Estimates, from a fitted model

Columns: ML-estimated c lattice parameter [Å]; ML-estimated shear modulus [GPa]; ML-estimated thermal conductivity [W/(m K)]; ML-estimated heat of formation [eV per atom]
FeCuCl4 (P-42c), 11.6, 9.1, 1.69, -1.0
Ce15.7V0.6Co67.8Cu15.85Fe0.05 (P6/mmm), 4.47, 48.3, 16.5, -0.14
Ta3W (P-6m2), 5.8, 82, 48.5, -0.05
SrMo4As2O16 (I-42m), 10.1, 23.6, 1.80, -2.0
Fe7La2 (P6_3/mmc), 8.8, 33.7, 8.3, 0.00
CeGe2O2 (P4/mbm), 9.6, 44.8, 6.6, -2.1
V2ScK2RbO8 (P-3m1), 7.4, 28.6, 2.03, -2.7
PbAu (I4_1/amd), 5.8, 17.3, 41.7, -0.11
Bi1.89In0.11Se3 (R-3m), 40.7, 18.9, 0.80, -0.32
Ca9Cl2O8F16 (R-3), 11.0, 21.0, 1.39, -3.2
V0.23Nb0.77B2 (P6/mmm), 3.75, 226, 71, -0.73
AuOF (R-3m), 10.0, 26.9, 5.5, -0.51
In2Ba4S5O2 (P4/mbm), 11.4, 25.9, 0.97, -2.1
Al8Te41 (R-3), 11.4, 12.4, 2.39, -0.23
BaPt3P (I41md), 7.4, 46.3, 10.5, -0.9
EuZn2Bi2 (P-3m1), 7.8, 19.4, 2.30, -0.47